Estimates, from a fitted model

# ML-estimated volume per atom [Å³]; ML-estimated enthalpy of formation [eV per atom]
I2 Mo1 O12 Rb2 U1: 17.40, -1.76
Gd3PaAsP21: 20.2, -0.58
Li2ThP2O8: 11.94, -3.08
CsThMo2IO8: 20.1, -2.46
ThIRh (P4/nmm): 27.8, -1.15
Ac2 Cl1 H2 N1: 19.25, -1.51
Li2 Mn1 N4 Sn1 Th1: 12.49, -0.86
In6 Re7 U4: 19.74, -0.10
C6 Cl8 Na8 O5 Th2: 19.55, -1.75
Pr4.75U0.25Ge2Rh: 27.4, -0.72
As2 O9 Th1 (Pbca): 16.33, -1.83